Compound & Space group & System & Theory & Remark & Result \\
\hline
amorphous SiO$_2$/HfO$_2$ gate stack with 75% B–25% U oxide dipole layer & - & - & ML-r2SCAN & a learned potential made the glass; this method failed a lab check; the HfO2 is largely crystalline & Vth change -0.26 V \\
Ta$_{0.62}$Ge$_{0.16}$Ti$_{0.14}$Zr$_{0.08}$O$_{2.31}$ glass & - & - & ML-r2SCAN+rVV10 & a learned potential made the glass & ΔE$_{form}$ -2.9 eV per atom \\
β-Al$_{0.75}$Ga$_{1.25}$O$_3$/β-AlGaO$_3$ grown on β-Al$_{1.25}$Ga$_{0.75}$O$_3$(001) & - & - & an ML model of a dielectric-dependent hybrid+SOC & this method failed a lab check & E$_v$(β-Al$_{0.75}$Ga$_{1.25}$O$_3$) - E$_v$(β-AlGaO$_3$) 0.0 eV \\
Ag & P6$_3$/mmc, No. 194 & dilute Sn impurity & ML-r2SCAN & - & enthalpy of solution from the pure element 0.0 eV \\
RhPt6Au & C2/m & neutral Au vacancy, Au-rich & ML-r2SCAN & - & energy of formation 0.8 eV \\
ZrGePo & P4/nmm, No. 129 & - & ML-r2SCAN & - & resistivity ρ at 300 K 25 micro-ohm cm \\
Al$_{0.25}$Ga$_{0.75}$P/InAs$_{0.75}$Sb$_{0.25}$ grown on GaAs(001) & - & - & ML-HSE06+SOC & this method failed a lab check & E$_v$(Al$_{0.25}$Ga$_{0.75}$P) - E$_v$(InAs$_{0.75}$Sb$_{0.25}$) -1.1 eV \\
MnCaO$_2$ & Pa$\bar{3}$, No. 205 & - & ML-HSE06 & - & estimated bandgap 3.2 eV \\